Estimates from a network trained on simulations for possibly hypothetical materials (not first-principles results)

Task: estimate the ML-r²SCAN with HSE06 band edges result for a v(Ta) center in Ba₃MgTa₂O₉ (barium magnesium tantalate) (space group P-3m1, #164) (in the growth regime where the defect forms most readily) (remark: further charges may be stable).
Answer: defect formation enthalpy with the Fermi energy at midgap 3.12 eV

Task: estimate the ML-r²SCAN with HSE06's shift result for a-Si₀.₆₇B₀.₃Sr₀.₀₃O₁.₈₂ (remark: a learned potential made the glass; this method failed a lab check).
Answer: estimated E_Tauc 7.81 eV